Estimates from a network trained on simulations for possibly hypothetical materials:

Q: What does ML-HSE06 give for BaCaV<sub>2</sub>CoO<sub>8</sub> (P-1, No. 2)?
A: The high-frequency dielectric constant is 3.76.

Task: estimate the ML-r²SCAN+rVV10 with HSE06 band edges result for a P-3m1 MgBr<sub>2</sub>(0001)/P2<sub>1</sub>/m Zn<sub>3</sub>Mo<sub>2</sub>O<sub>9</sub>(001) junction.
Answer: ΔE<sub>v</sub> (MgBr<sub>2</sub> relative to Zn<sub>3</sub>Mo<sub>2</sub>O<sub>9</sub>) -0.65 eV